Calculated results with some random noise added

Crystal	Space group	System	Method	Remark	Result
alpha-Al2O3	R-3c	F on O's site next to Zr on Al's site	approximate HSE06	-	+2/+1 transition level relative to the CBM (downward) 2.95 eV
monoclinic HfO2	-	C_O substitutional defect with a single S atom replacing O as its nearest neighbour	approximate HSE06	a level of C_O–S_O may be missing	charge transition level (+2/+1) below the conduction band minimum 3.75 eV
zinc-blende SiGe	F-43m	Sn on Ge's site next to a vacancy of Si, an ordered alloy	approximate HSE06	-	ε(+1/0) measured down from the conduction band edge 0.74 eV
zinc-blende InP	-	complex of N at a P site and Zn on the In site	approximate HSE06	at or just beyond a band edge in HSE06	depth of the 0/-1 level below the CBM 1.79 eV
Hf0.5Zr0.5O2 in hafnia's polar orthorhombic form, with Hf and Zr in alternate (001) planes	-	W on Hf's site next to interstitial O	approximate HSE06	-	distance of the -1/-2 level below the conduction band 1.72 eV
wurtzite AlN	-	gallium on the aluminum site next to silicon replacing an aluminum atom	approximate HSE06	-	E_C − ε(+1/-1) 0.26 eV
alpha-CaF2	-	nearest-neighbor pair of a vacant F site and a La_Ca substitution	approximate HSE06	La_Ca–v_F(+2) is lower with its parts further apart	charge transition level (+2/+1) below the conduction band minimum 3.16 eV
bulk 2H-WS2	-	Mo on W's site next to a vacancy of S	approximate HSE06	-	charge transition level (0/-1) below the conduction band minimum 0.39 eV
bulk hexagonal BN	-	nitrogen substituting for boron beside carbon replacing a boron atom	approximate HSE06	some electrons of C_B–N_B(-2) may be the host's own	ε(-1/-2) measured down from the conduction band edge 0.77 eV
α-SnO	P4/nmm	hydrogen interstitial	approximate HSE06	at or just beyond a band edge in HSE06	+1/-1 level below the conduction band minimum 0.12 eV
β-Ga2O3	C2/m	S_O-H_i pair	approximate HSE06	at or just beyond a band edge in HSE06	+1/-1 transition level relative to the CBM (downward) -0.38 eV
zinc-blende ZnSe	-	nearest-neighbour pair of In occupying one Zn site and a vacancy on the Se sublattice	approximate HSE06	-	transition level below conduction band (+1/-1) 0.44 eV
α-quartz SiO2	P3221	H interstitial and the Al_Si substitutional defect on neighbouring sites	approximate HSE06	Al_Si–H_i(-2) is lower with its parts further apart	distance of the 0/-2 level below the conduction band 1.54 eV